Task: estimate the ML-r²SCAN result for BaSi2Te7Zr (space group No. 14) (at T = 300 K).
Answer: κ_lat without phonon-isotope scattering 0.55 W/mK

Q: What does ML-r²SCAN give for C10H20N2O2 (space group No. 2) (at T = 300 K)?
A: The κ_lat without phonon-isotope scattering is 2.02 W/mK.

Task: estimate the ML-r2SCAN+rVV10 result for Sr3MgUS6 (space group R-3c) (at 300 K).
Answer: κ_lat without phonon-isotope scattering 2.08 W/mK

Q: What does ML-r2SCAN+rVV10 give for Mg5Sb4Sr (space group No. 164) (at T = 300 K)?
A: The κ_lat without phonon-isotope scattering is 1.56 W/mK.

Task: estimate the ML-r2SCAN+rVV10 result for O9Te2U (space group No. 1).
Answer: Tr(κ_L)/3 of the isotopically pure material at 300 K (BTE, r2SCAN functional) 13.1 W/mK

Q: What does ML-r²SCAN give for Mo2Ni5O30Sr10W3 (space group No. 87)?
A: The Tr(κ_L)/3 of the isotopically pure material at 300 K (BTE, r2SCAN functional) is 2.32 W/mK.

Task: estimate the ML-r²SCAN result for C8H11NO2S (space group No. 118) (at T = 300 K).
Answer: κ_lat without phonon-isotope scattering 1.48 W/mK

Task: estimate the ML-r2SCAN+rVV10 result for InLaSSe (space group No. 146).
Answer: Tr(κ_L)/3 of the isotopically pure material at 300 K (BTE, r2SCAN functional) 0.96 W/mK

Q: What does ML-r²SCAN give for Ga3K2NO7Tc (space group No. 62) (at T = 300 K)?
A: The κ_lat without phonon-isotope scattering is 1.78 W/mK.

Q: What does ML-r²SCAN give for Cs3N3OTi2 (space group No. 62) (at T = 300 K)?
A: The κ_lat without phonon-isotope scattering is 1.72 W/mK.

Q: What does ML-r²SCAN give for La4Y3Cu3Se2S10 (space group R3m) (at 300 K)?
A: The κ_lat without phonon-isotope scattering is 1.70 W/mK.

Q: What does ML-r2SCAN+rVV10 give for K3STe3V (space group No. 8) (temperature: 300)?
A: The Tr(κ_L)/3 of the isotopically pure material at 300 K (BTE, r2SCAN functional) is 0.35 W/mK.

Q: What does ML-r²SCAN give for CaPtS6Sr3 (space group No. 14) (at T = 300 K)?
A: The κ_lat without phonon-isotope scattering is 2.16 W/mK.

Q: What does ML-r²SCAN give for HOPm (space group No. 166) (at T = 300 K)?
A: The κ_lat without phonon-isotope scattering is 17.6 W/mK.

Q: What does ML-r2SCAN+rVV10 give for Al3Ga3Ge2Sn2Te10 (space group No. 9) (at T = 300 K)?
A: The κ_lat without phonon-isotope scattering is 1.72 W/mK.

Task: estimate the ML-r²SCAN result for Y3AlS6 (space group R3).
Answer: Tr(κ_L)/3 of the isotopically pure material at 300 K (BTE, r2SCAN functional) 2.59 W/mK

Q: What does ML-r2SCAN+U give for Ca2O8W3 (space group No. 186) (at T = 300 K)?
A: The κ_lat without phonon-isotope scattering is 7.1 W/mK.

Q: What does ML-r²SCAN give for Na3O3PS (space group No. 65) (at T = 300 K)?
A: The κ_lat without phonon-isotope scattering is 1.75 W/mK.

Q: What does ML-r2SCAN+rVV10 give for LaMg3Bi3 (space group R-3) (at 300 K)?
A: The κ_lat without phonon-isotope scattering is 2.87 W/mK.

Task: estimate the ML-r²SCAN result for Cs2H6O6Pb (space group No. 6) (at T = 300 K).
Answer: κ_lat without phonon-isotope scattering 1.19 W/mK

Task: estimate the ML-r²SCAN result for scheelite dysprosium vanadate.
Answer: Tr(κ_L)/3 of the isotopically pure material at 300 K (BTE, r2SCAN functional) 6.9 W/mK

Task: estimate the ML-r²SCAN result for AlIn4GaAs2P4 (space group C2/m) (at 300 K).
Answer: κ_lat without phonon-isotope scattering 16.6 W/mK

Task: estimate the ML-r²SCAN result for B5K2NaO10Zn (space group No. 15) (at T = 300 K).
Answer: κ_lat without phonon-isotope scattering 1.12 W/mK

Task: estimate the ML-r2SCAN+rVV10 result for BaCu2SnSe4 (CBTSe) (space group No. 40).
Answer: Tr(κ_L)/3 of the isotopically pure material at 300 K (BTE, r2SCAN functional) 1.38 W/mK